Hg₀.₅₆₂₅Cd₀.₄₃₇₅S₀.₁₂₅Se₀.₈₇₅/MgS₀.₃₇₅Se₀.₄₃₇₅Te₀.₁₈₇₅ heterojunction, pseudomorphic on InAs(110) | ML-HSE06 with spin–orbit coupling (remark: this method failed a lab check) | VBM of the first layer relative to the second layer 0.59 eV
Al0.25Ga0.75As0.1875P0.8125/Al0.9375Ga0.0625P on GaAs(001) | ML-HSE06 with spin–orbit coupling (remark: this method failed a lab check) | VBM of the first layer relative to the second layer 0.49 eV
ZnₓCd₁₋ₓSe (x = 0.1875)/In₀.₀₆₂₅Al₀.₀₆₂₅Ga₀.₈₇₅Sb heterojunction, pseudomorphic on GaAs₀.₃₁₂₅Sb₀.₆₈₇₅(110) | ML-HSE06 with spin–orbit coupling (remark: this method failed a lab check) | VBM of the first layer relative to the second layer -1.63 eV
Zn₀.₈₁₂₅Mg₀.₁₈₇₅Se₀.₀₆₂₅Te₀.₉₃₇₅/ZnS₁₋ₓTeₓ (x = 0.75) heterojunction, pseudomorphic on InP(110) | ML-HSE06 with spin–orbit coupling (remark: this method failed a lab check) | VBM of the first layer relative to the second layer 0.19 eV
InₓAl₁₋ₓAs (x = 0.25)/InₓAl₁₋ₓAs (x = 0.5) heterojunction, pseudomorphic on In₀.₆₈₇₅Al₀.₃₁₂₅P(001) | ML-HSE06 with spin–orbit coupling (remark: this method failed a lab check) | VBM of the first layer relative to the second layer -0.20 eV
Si0.40625Ge0.59375/Ge on In0.375Al0.625As(001) | ML-HSE06 with spin–orbit coupling (remark: this method failed a lab check) | VBM of the first layer relative to the second layer -0.22 eV
In₀.₃₁₂₅Ga₀.₆₈₇₅As₀.₂₅Sb₀.₇₅/In₀.₈₁₂₅Al₀.₁₈₇₅As₀.₆₈₇₅Sb₀.₃₁₂₅ heterojunction, pseudomorphic on In₀.₁₂₅Al₀.₈₇₅Sb(001) | ML-HSE06 with spin–orbit coupling (remark: this method failed a lab check) | VBM of the first layer relative to the second layer 0.32 eV
In0.625Ga0.375As/Cd0.5625Mg0.4375S0.6875Te0.3125 on InP(001) | ML-HSE06 with spin–orbit coupling (remark: this method failed a lab check) | VBM of the first layer relative to the second layer 0.70 eV
ZnS₁₋ₓSeₓ (x = 0.8125)/InₓAl₁₋ₓP (x = 0.25) heterojunction, pseudomorphic on AlP(110) | ML-HSE06 with spin–orbit coupling (remark: this method failed a lab check) | VBM of the first layer relative to the second layer -0.17 eV
In₀.₅Ga₀.₅As₀.₀₆₂₅Sb₀.₉₃₇₅/In₀.₆₈₇₅Al₀.₃₁₂₅As₀.₇₅Sb₀.₂₅ heterojunction, pseudomorphic on In₀.₁₂₅Al₀.₈₇₅Sb(001) | ML-HSE06 with spin–orbit coupling (remark: this method failed a lab check) | VBM of the first layer relative to the second layer 0.44 eV
AlAs0.6875Sb0.3125/InAs0.25P0.75 on GaAs(001) | ML-HSE06 with spin–orbit coupling (remark: this method failed a lab check) | VBM of the first layer relative to the second layer 0.18 eV
CdS₁₋ₓTeₓ (x = 0.3125)/HgₓCd₁₋ₓSe (x = 0.1875) heterojunction, pseudomorphic on CdS₀.₁₂₅Se₀.₈₇₅(001) | ML-HSE06 with spin–orbit coupling (remark: this method failed a lab check) | VBM of the first layer relative to the second layer 0.13 eV
AlAs₁₋ₓSbₓ (x = 0.6875)/InP₁₋ₓSbₓ (x = 0.5) heterojunction, pseudomorphic on InP₀.₅Sb₀.₅(110) | ML-HSE06 with spin–orbit coupling (remark: this method failed a lab check) | VBM of the first layer relative to the second layer -0.07 eV
In₀.₃₁₂₅Ga₀.₆₈₇₅As₀.₈₁₂₅Sb₀.₁₈₇₅/In₀.₄₃₇₅Al₀.₅₆₂₅As₀.₉₃₇₅Sb₀.₀₆₂₅ heterojunction, pseudomorphic on In₀.₁₈₇₅Al₀.₈₁₂₅P(001) | ML-HSE06 with spin–orbit coupling (remark: this method failed a lab check) | VBM of the first layer relative to the second layer 0.45 eV
InₓAl₁₋ₓAs (x = 0.75)/InₓGa₁₋ₓSb (x = 0.5) heterojunction, pseudomorphic on InSb(001) | ML-HSE06 with spin–orbit coupling (remark: this method failed a lab check) | VBM of the first layer relative to the second layer -0.32 eV
gallium arsenide/AlAs₁₋ₓPₓ (x = 0.875) heterojunction, pseudomorphic on GaAs₀.₇₅P₀.₂₅(110) | ML-HSE06 with spin–orbit coupling (remark: this method failed a lab check) | VBM of the first layer relative to the second layer 1.00 eV
InₓGa₁₋ₓAs (x = 0.25)/Al₀.₅Ga₀.₅As₀.₈₁₂₅P₀.₁₈₇₅ heterojunction, pseudomorphic on In₀.₉₃₇₅Al₀.₀₆₂₅P(110) | ML-HSE06 with spin–orbit coupling (remark: this method failed a lab check) | VBM of the first layer relative to the second layer 0.25 eV
Hg₀.₆₂₅Mg₀.₃₇₅S₀.₈₁₂₅Se₀.₁₈₇₅/InₓGa₁₋ₓAs (x = 0.5) heterojunction, pseudomorphic on GaAs(001) | ML-HSE06 with spin–orbit coupling (remark: this method failed a lab check) | VBM of the first layer relative to the second layer -1.07 eV
gallium antimonide/InₓAl₁₋ₓAs (x = 0.4375) heterojunction, pseudomorphic on GaSb(001) | ML-HSE06 with spin–orbit coupling (remark: this method failed a lab check) | VBM of the first layer relative to the second layer 0.70 eV
InₓAl₁₋ₓSb (x = 0.75)/aluminum arsenide heterojunction, pseudomorphic on InP(001) | ML-HSE06 with spin–orbit coupling (remark: this method failed a lab check) | VBM of the first layer relative to the second layer 1.39 eV
gallium antimonide/In₀.₃₁₂₅Al₀.₄₃₇₅Ga₀.₂₅Sb heterojunction, pseudomorphic on MgS₀.₃₁₂₅Se₀.₆₈₇₅(001) | ML-HSE06 with spin–orbit coupling (remark: this method failed a lab check) | VBM of the first layer relative to the second layer 0.10 eV
In0.25Ga0.75As0.3125Sb0.6875/Hg0.3125Cd0.6875S on Ge(110) | ML-HSE06 with spin–orbit coupling (remark: this method failed a lab check) | VBM of the first layer relative to the second layer 1.83 eV
AlₓGa₁₋ₓAs (x = 0.5625)/AlAs₀.₃₁₂₅P₀.₆₂₅Sb₀.₀₆₂₅ heterojunction, pseudomorphic on AlAs(001) | ML-HSE06 with spin–orbit coupling (remark: this method failed a lab check) | VBM of the first layer relative to the second layer 0.26 eV
ZnₓCd₁₋ₓSe (x = 0.1875)/CdSe₁₋ₓTeₓ (x = 0.875) heterojunction, pseudomorphic on Zn₀.₁₂₅Cd₀.₈₇₅Se(001) | ML-HSE06 with spin–orbit coupling (remark: this method failed a lab check) | VBM of the first layer relative to the second layer -0.95 eV
aluminum arsenide/GaAs₀.₅P₀.₃₇₅Sb₀.₁₂₅ heterojunction, pseudomorphic on Ge(110) | ML-HSE06 with spin–orbit coupling (remark: this method failed a lab check) | VBM of the first layer relative to the second layer -0.63 eV
MgSe₁₋ₓTeₓ (x = 0.875)/Hg₀.₃₇₅Cd₀.₆₂₅Se₀.₅₆₂₅Te₀.₄₃₇₅ heterojunction, pseudomorphic on ZnTe(001) | ML-HSE06 with spin–orbit coupling (remark: this method failed a lab check) | VBM of the first layer relative to the second layer -0.51 eV
Si₁₋ₓGeₓ (x = 0.96875)/indium phosphide heterojunction, pseudomorphic on In₀.₃₇₅Al₀.₆₂₅As(001) | ML-HSE06 with spin–orbit coupling (remark: this method failed a lab check) | VBM of the first layer relative to the second layer 0.99 eV
Ge/Si0.9375Ge0.03125Sn0.03125 on Si0.03125Ge0.96875(110) | ML-HSE06 with spin–orbit coupling (remark: this method failed a lab check) | VBM of the first layer relative to the second layer 0.52 eV
Hg0.125Cd0.875Te/CdTe on CdS0.1875Te0.8125(001) | ML-HSE06 with spin–orbit coupling (remark: this method failed a lab check) | VBM of the first layer relative to the second layer 0.08 eV
In0.6875Ga0.3125As/Al0.125Ga0.875Sb on Ge(110) | ML-HSE06 with spin–orbit coupling (remark: this method failed a lab check) | VBM of the first layer relative to the second layer -0.79 eV
In0.625Al0.375As0.8125P0.1875/MgSe on InP(001) | ML-HSE06 with spin–orbit coupling (remark: this method failed a lab check) | VBM of the first layer relative to the second layer 1.65 eV
In₀.₇₅Al₀.₁₈₇₅Ga₀.₀₆₂₅As/InₓGa₁₋ₓAs (x = 0.625) heterojunction, pseudomorphic on InP(001) | ML-HSE06 with spin–orbit coupling (remark: this method failed a lab check) | VBM of the first layer relative to the second layer -0.06 eV